According to ML-DD-RSH-CAM, an arsenic-on-germanium substitution in GeO₂ in No. 15 (remark: further charges may be stable) has a trap level E_t − E_v (+/0) of 6.07 eV.